Approximate values: calculated results with some random noise added.

For a system consisting of C on O's site next to Ti on Hf's site in monoclinic HfO2 (P21/c), the approximate HSE06 binding energy (positive if they attract) (Fermi level at mid-gap) is 1.9 eV.
[approximate HSE06] The binding energy (positive if they attract) (Al_Hf(-1) + Y_Zr(-1) → Al_Hf–Y_Zr(-2)) for the Al-Y pair (AlHf–YZr) in HfZrO4 (HZO) (#7, an ordered alloy) is 0.18 eV.
For the binding energy (positive if they attract) (Bi_Si(+1) + N_i(+1) → Bi_Si–N_i(+2)) for the Bi-N pair (Bi_{Si}–N_{i}) in silicon-I, the approximate r2SCAN value is 0.0 eV.
As for In on Ga's site next to O on As's site in zinc-blende GaAs (F-43m) (remark: the host may rearrange around O_As(-1)), the binding energy (positive if they attract) (In_Ga(0) + O_As(-1) → In_Ga–O_As(-1)) with approximate HSE06 comes out at 0.6 eV.
